Estimates, from a fitted model

For each compound: ML-estimated volume per atom [Å³]; ML-estimated heat conductivity [W/(m K)]
DyB₂O₄Cl: 12.81 4.2
SrSi0.1In1.9Au2: 23.8 20
Ba3Zr2Se7: 29.5 0.69
BaH₄IrO₂F₆: 11.76 1.1
SrNb₂O₃(PO₄)₂: 13.42 2.1
Eu₀.₉₆La₀.₀₄Cu₅In: 16.30 34
LiGa2Rh0.8Cu0.2: 13.65 38
P3̄m1 NaScMo₂O₈: 14.55 2.5
YRu₂NO₄: 11.41 5.3
Ba₀.₉Sr₀.₁F₂: 19.34 3.6
F4̄3m HfRhAs: 16.66 6.1
KCrI₃: 36.8 0.52
La7Pt10: 22.5 7.4
Na₂LaTl₂MoCl₁₁: 27.7 0.53
Li2TeS4: 21.4 1.3
AgLa₅N₂H₈Cl₂: 15.81 1.9
LiH₁₂RhC₄: 8.66 2.2
R-3m HfSe0.05N0.95Cl0.7: 16.52 5.4
Ga₁.₈Cu₀.₁S₂.₉: 21.5 3.0
P2₁/c LiB₁₀H₁₃C: 8.94 2.8
CoP2F12: 12.85 1.9
Li2P7Pt12: 15.34 12
Pnma Rb₂NiBr₄: 34.2 0.68
B2Co2Sr: 14.04 24
Hg2P2H4Se9: 22.3 0.9
CaNd2IrO6: 13.10 2.8
H₁₀C₆MoBr₂O₃: 11.78 1.9
YGa₆₆: 19.06 34
C2/c H₈AuC₆ClO₄: 11.12 1.8
C2/c Ag₀.₄Na₅.₆Ge₂Se₇: 25.5 0.67
Al₂Mg₀.₉Zn₀.₁O₄: 9.32 12
P6/mmm Rh₂CoSi₃: 12.48 5.0